Properties predicted by machine learning (not simulated directly):

Within ML-r2SCAN, Ca2Zr2PdCl10F6 (C2/c) is found to have a ΔE(VB1–VB2) of 0.005 eV.
Within ML-r²SCAN+rVV10, cesium thallium palladium chloride (CsTlPdCl6) (P312) is found to have a ΔE(VB1–VB2) of 0.009 eV.
Ho4Si4Se3O11 (P-1) was studied in ML-r2SCAN, where its ΔE(VB1–VB2) equals 0.041 eV.
cesium potassium rubidium arsenide (Cs6K2RbAs3) (C2) was studied in ML-r2SCAN, where its ΔE(VB1–VB2) equals 0.014 eV.
rubidium yttrium gallium selenide (Rb2Y2Ga6Se11) (C2/m) was studied in ML-r²SCAN+rVV10, where its ΔE(VB1–VB2) equals 0.230 eV.
Within ML-r2SCAN, NdO2H2Cl (P2_1/m) is found to have a ΔE(VB1–VB2) of 0.111 eV.
Ba3Te2O (P-3m1) was studied in ML-r²SCAN+rVV10, where its ΔE(VB1–VB2) equals 0.006 eV.
Zr7GeO16 (P1) was studied in ML-r2SCAN, where its ΔE(VB1–VB2) equals 0.032 eV.
C24H20I2O12 (P-1) was studied in ML-r²SCAN+rVV10, where its ΔE(VB1–VB2) equals 0.179 eV.
Within ML-r2SCAN, copper tantalum selenide (CuTaSe3) (Pnma) is found to have a ΔE(VB1–VB2) of 0.000 eV.
Sr8Re9Ru3O40 (P1) was studied in ML-r2SCAN, where its ΔE(VB1–VB2) equals 0.220 eV.
AlMgYCa4Se4S4 (P-1) was studied in ML-r2SCAN, where its ΔE(VB1–VB2) equals 0.022 eV.
Be6H6N2O2Mo (P2_1/c) was studied in ML-r²SCAN+rVV10, where its ΔE(VB1–VB2) equals 0.003 eV.
copper sodium selenide (CuNaSe4) (P2_1/m) was studied in ML-r2SCAN, where its ΔE(VB1–VB2) equals 0.040 eV.
calcium aluminum oxide (Ca3Al2O6) (P2_1) was studied in ML-r2SCAN, where its ΔE(VB1–VB2) equals 0.004 eV.
NbRb2O3F (I4mm) was studied in ML-r2SCAN, where its ΔE(VB1–VB2) equals 0.364 eV.